| Compound | Symmetry | Method | Remark | Result |
|---|---|---|---|---|
| Ca₃KP₉Pt₃Rh₆ | Fmmm | ML-r2SCAN | - | density 7.05 g/cm³ |
| GeKP | P6₃mc | ML-r2SCAN+rVV10 | - | predicted least direct gap with spin-orbit coupling 1.33 eV |
| Bi2NdO5 | P212121 | ML-r2SCAN+U+rVV10 | 4f levels left out | predicted least direct gap 0.84 eV |
| GaNb₂Ta | Cmmm | ML-r2SCAN | - | universal anisotropy index 1.05 |
| Ba₃LiO₆Ru | R3̄c | ML-r2SCAN shifted to the HSE06 gap | - | birefringence at long wavelengths 0.0205 |
| AgAl₂GaLa | Imm2 | ML-r2SCAN | - | interband ε2 (0.5 eV) 43.0 |
| Li₄S₄Ti | I4̄2m | ML-r2SCAN+rVV10 shifted to the HSE06 gap | - | refractive index at 589 nm (across c) 2.21 |
| AlOS₂Y | Pca2₁ | ML-r2SCAN | - | highest phonon frequency 709 cm-1 |
| Ni2SbN3 | Pm | ML-r2SCAN | - | states at Fermi level with spin-orbit coupling 0.233 per eV per atom |
| MAX-phase Ti₂GaN(0001)/fcc Cu(100) interface | - | ML-r2SCAN+rVV10 | - | contact potential 0.30 eV |
| Sc₂Cr₃O₁₂ (scandium chromate) | Pbcn | ML-r2SCAN | - | r2SCAN gap without the coupling 2.67 eV |
| Ni2Ga5 | P4/mbm | ML-r2SCAN | - | zero point energy 28.5 meV/atom |